Estimates, from a fitted model

Columns: ML-estimated polycrystalline shear modulus [GPa]; ML-estimated Young's modulus [GPa]; ML-estimated thermal conductivity [W m⁻¹ K⁻¹]; ML-estimated melting temperature [K]; ML-estimated formation enthalpy [eV per atom]
Ni$_{0.99}$Cu$_{0.01}$ [Fm$\bar{3}$m] = 82 220 170 1711 -0.01
Hf3AlCN = 126 300 18 2695 -1.2
Ti$_2$CSe$_{0.5}$S$_{0.5}$ = 117 280 21 2582 -1.3
Cd$_2$Si [Fm$\bar{3}$m] = 32.8 80 10 859 0.03
RhW = 161 410 70 2549 -0.20
TaC$_{0.9544}$O$_{0.0096}$ [Fm$\bar{3}$m] = 218 505 57 4094 -0.75
niobium diphosphide = 118 280 17 1929 -0.77
Al$_{0.8}$Pr$_{5.688}$Ni$_{0.632}$W$_{0.88}$ = 20.2 54 0.75 1069 -0.15